Ba2GaGeN (P2_1/m), Ca-on-Ge substitution / ML-r2SCAN+rVV10 with HSE06 band edges (remark: further charges may be stable) / (1−/0) charge transition level above the VBM 0.19 eV